Surrogate-model predictions

formula & theory & remark & separation work [J/m2] \\
\hline
Re(0001) grown on hexagonal YSi$_{2}$(10-10) & estimated r2SCAN+rVV10 & - & 3.7 \\
Pm-3m Fe4N(100) on I41/a SrMoO4(001) & estimated r2SCAN+rVV10 & this method failed a lab check: work of separation & 1.5 \\